Estimates, from a fitted model

Columns: ML-estimated energy gap [eV]; ML-estimated bulk modulus [GPa]; ML-estimated formation enthalpy [eV/atom]; ML-estimated highest phonon frequency [cm^-1]; ML-estimated melting point [K]
RbMnHgS3 is 2.0 28 -0.87 378 1019
H2Te is 3.2 8 0.10 2838 335
AgCuO4 is 1.0 62 -0.15 725 778
Cl17Pb2ScZr6 is 1.4 30 -1.92 384 967
Zn0.93Hg0.07Te is 1.9 49 -0.56 191 1396
Rb2PtCl4 is 2.2 13 -1.58 326 777
Cs2AgBr0.16Cl1.84I is 3.6 16 -1.60 209 729
Sn0.5Al0.5O2 is 4.6 220 -2.51 822 1927
Al0.9Ga0.1As0.44Sb0.56 is 1.5 65 -0.39 374 1336
Mg0.16Mn0.84Al2O4 is 5.2 200 -3.16 804 2023
Zn0.91Hg0.09Se is 2.0 62 -0.79 229 1563
SrLaTlTe3 is 1.7 28 -1.44 145 1375
Ba3MoS6 is 1.7 40 -1.71 481 1500
SrBe2As2O8 is 5.5 71 -2.42 1052 1478
Li12.7Cs0.3P4N10Cl3 is 5.1 64 -1.16 1137 1307
O0.8Br0.2 (Fd-3m) is 4.2 12 0.12 1061 251
SrHg2N2 is 0.9 74 -0.07 491 1102
Cd4In2I3 is 1.9 23 -0.38 140 633
Hf0.02Zr1.98SN2 is 2.9 170 -1.96 623 2503
CoO0.8F0.2 is 3.0 160 -1.39 468 1686
Cs2PdO2 is 1.8 50 -1.20 525 1106
Rb3MgSc3Se7 is 2.0 40 -1.76 308 1528
Li2Ga2PbS6 is 2.7 36 -0.95 444 1035
Fe2Se0.24O2.76 is 1.4 160 -1.53 696 1475
CuSc0.6Y0.4Se2 is 1.3 61 -1.33 261 1453
Mg0.8Mn0.2N2Sn is 2.1 150 -0.48 686 1663
BiSe2 (C2/m) is 0.72 34 -0.27 252 936
Dy0.4Lu0.6O4V is 3.6 140 -3.15 907 1999
NdAlSe3 is 2.0 63 -1.65 351 1391
Sr3N2 is 1.0 61 -0.70 426 1527
orthorhombic Ag2CdGeS3.7Se0.3 (Pna21, no. 33) is 2.2 56 -0.43 397 1122
SmTaS4 is 1.4 74 -1.62 402 1624